Within ML-HSE06+SOC, Al0.3125Ga0.6875P/GaP on AlP(001) (remark: this method failed a lab check) is found to have a hole barrier from the first layer into the second of -0.20 eV.
Within ML-r2SCAN, BeSn on amorphous HfSiO4 (remark: a learned potential made the glass) is found to have a unrelaxed work of separation of 0.98 J/m².
Within ML-r2SCAN+rVV10, zinc gallium indium oxide glass (Zn0.72Ga0.14In0.14O1.14) (remark: a learned potential made the glass) is found to have a density of 5.72 g/cm³.
Within ML-r2SCAN, amorphous Si77Zr19Hf4 oxynitride with 30% N (remark: a learned potential made the glass) is found to have a static dielectric constant of 8.1.